Crystal & Functional & Remark & Threshold voltage shift [V] \\
\hline
(Ba,Po)O$_x$-inserted amorphous SiO$_2$/HfO$_2$ (inserted cations: 75% Ba, 25% Po) & ML-r2SCAN meta-GGA & a learned potential made the glass; this method failed a lab check; the HfO2 is largely crystalline & -1.342 \\